Estimates from a network trained on simulations for known or invented materials.

ML-HSEsol gives MgAlGeN3 [P-421m] a predicted band gap of 3.9 eV.